Surrogate-model predictions for known or invented materials (not simulated directly)

Calculations on Rb2SrNb6Cl18 [R-3] with ML-r2SCAN shifted to the HSE06 gap yield a static refractive index n(0) of 2.25.
With ML-r2SCAN shifted to the HSE06 gap, we obtain for In₂ZrF₆ [P3̄m1] a static refractive index n(0) of 1.97.
With ML-r2SCAN+rVV10 shifted to the HSE06 gap, we obtain for ScNHBr [P6₃mc] a static refractive index n(0) of 2.12.
With ML-r2SCAN shifted to the HSE06 gap, we obtain for Ba2AcIrO6 [C2/m] a static refractive index n(0) of 2.33.